Surrogate-model predictions

We ran ML-estimated r2SCAN+rVV10 on Nb5Si3 (100) (I4/mcm) on Ta2O5 (111) (C2/c) (remark: this method failed a lab check: work of separation) and found that its work of separation per unit area is 2.2 J/m2.